Estimates, from a fitted model

Each compound, then its ML-estimated hardness H [HV]
Ti₀.₄₁Hf₀.₄₁Ta₀.₁Al₁.₀₈ 557
Mg₂Ge₃O₈ 1055
B₀.₇₄C₀.₂₆Ni₃Sc 964
MnSbO 341
N₀.₈₅Ga₀.₁₅Sb₀.₅₇In₁.₃₅ 358
MgGa₆ 353
CY₂Co₂Ge₂ 648
TaSi₁.₉₉Ge₀.₀₁ 1473